Machine-learning estimates, not calculations

Q: What does ML-r2SCAN+rVV10 give for C2/m NbAs2(20-1) on Fm-3m Au(111)?
A: The work per unit area to separate the interface into two free surfaces is 1.88 J m-2.

Task: estimate the ML-r2SCAN+rVV10 result for TiW(111) [bcc (111)] grown on KHoS$_{2}$(10$\bar{1}$4) (remark: this method failed a lab check: work of separation).
Answer: work per unit area to separate the interface into two free surfaces 1.81 J m-2

Task: estimate the ML-r2SCAN+rVV10 result for P63/mmc NiSb(10-10) on Pm-3m Cu3Au(100).
Answer: work per unit area to separate the interface into two free surfaces 2.13 J m-2

Q: What does ML-r2SCAN+rVV10 give for Pb(111) on Zr-ended CaZrO3(010) (orthorhombic perovskite structure) (remark: this method failed a lab check: a work of adhesion's change between two substrates)?
A: The reversible work per unit area to separate the interface into two free surfaces is 0.58 J m-2.

Task: estimate the ML-r2SCAN+rVV10 result for C2/c Bi2Se3O10(100) on P21/c ZnAs2(100).
Answer: work per unit area to separate the interface into two free surfaces 0.55 J m-2

Q: What does ML-r2SCAN+rVV10 give for Im-3m W(110) on Pnma CaSc2O4(100) (remark: this method failed a lab check: work of separation)?
A: The work per unit area to separate the interface into two free surfaces is 0.93 J m-2.

Task: estimate the ML-r2SCAN+rVV10 result for ZrSi(001) grown on MoSe$_{2}$(0001) (remark: this method failed a lab check: work of separation).
Answer: work per unit area to separate the interface into two free surfaces 0.69 J m-2

Task: estimate the ML-r2SCAN+rVV10 result for Cr(110) on IrO2(100) (rutile structure) (remark: this method has passed no lab check, and failed one on pairs that react).
Answer: reversible work per unit area to separate the interface into two free surfaces 4.79 J m-2

Task: estimate the ML-r2SCAN+rVV10 result for ErAs(100) grown on AuSn(10$\bar{1}$1).
Answer: work per unit area to separate the interface into two free surfaces 1.3 J m-2

Q: What does ML-r2SCAN+rVV10 give for rhombohedral RbDyS₂(112̄0)/rhombohedral barium hexafluorostannate (011̄2)?
A: The work per unit area to separate the interface into two free surfaces is 0.78 J m-2.

Q: What does ML-r2SCAN+rVV10 give for Ir(111) grown on Nb$_{2}$Se$_{3}$(10$\bar{1}$)?
A: The work per unit area to separate the interface into two free surfaces is 1.71 J m-2.

Task: estimate the ML-r2SCAN+rVV10 result for BaNbO$_{3}$(111) grown on SrTl(111).
Answer: work per unit area to separate the interface into two free surfaces 1.99 J m-2